ML-r2SCAN+rVV10 predicts that Rb2SrBr4 (#157) has a hole eff. mass of 4.5 m0.

ML-DFT-r2SCAN gives amorphous Ge49S43Te8 (remark: a learned potential made the glass) a zero-frequency dielectric constant of 19.5.

ML-DFT-r2SCAN predicts that TiMoAs2 (P-6m2) has an electron-phonon resistivity at 300 K of 46.4 micro-ohm cm.

ML-DFT-r2SCAN gives MoF15Ge32Cu16 (#81) a G of 27.1 GPa.

ML-DFT-r2SCAN predicts that a neutral vacancy on the Ta sublattice (V(Ta)) in Ta6Co7 μ phase (under tantalum-rich conditions) has a defect formation enthalpy ΔHf of 2.55 eV.

ML-r2SCAN+rVV10 gives Pnma Pd3B(010) on P42/mnm SnO2(100) (remark: this method failed a lab check) a work of separation of 1.45 J/m^2.

ML-DFT-r2SCAN gives GdAlO3 (#15) (remark: without LO-TO splitting) a maximum zone-center phonon frequency (no LO-TO splitting) of 866 cm-1.

ML-DFT-r2SCAN predicts that the AgCrHfS4(011) surface (#74) (from the bulk band edges) has an ionization energy of 4.84 eV.

ML-r2SCAN, quasi-harmonic to first order predicts that InWN3 (Pnma) has a r²SCAN orientation-averaged coefficient of linear thermal expansion at room temperature of 4.3 ppm/K.

ML-r2SCAN+rVV10 gives Y2Zr2O2N2I3F (#12) an electron band mass of 1.06 m0.

ML-DFT-r2SCAN predicts that a neutral Zn vacancy in Cu15Zn (P4/mmm) (Zn-rich) has a defect formation enthalpy ΔHf of 1.45 eV.

ML-r2SCAN with HSE06 band edges gives RhTe2/AlGaN2 (0001) (remark: this method failed a lab check) an Ec − EF at the interface of 1.23 eV.

ML-DFT-r2SCAN gives Zr2Ni2InSb (#6) an electron band mass of 0.65 m0.

ML-r2SCAN+rVV10 gives KGaSn7 (#215) a ΔEf of -0.06 eV per atom.

ML-r2SCAN+rVV10 predicts that a dilute Sc solute in Mo (P63/mmc) has a heat of solution with respect to the pure elemental solute of 0.21 eV.

ML-DFT-r2SCAN predicts that Au3Ti in contact with a-ZrO2, interfacial oxygen 7 nm⁻² (remark: a learned potential made the glass) has a work per unit area to separate the interface without relaxation of 3.99 J/m^2.